Crystal	Symmetry	System	Functional	Surface energy σ [J/m^2]
BaFeO3	P63/mmc	(21-30) surface	ML-r²SCAN	0.94